ML estimates for possibly hypothetical materials.

paralaurionite (Pb(OH)Cl); ML-DFT-HSE06; ion-clamped dielectric constant 4.2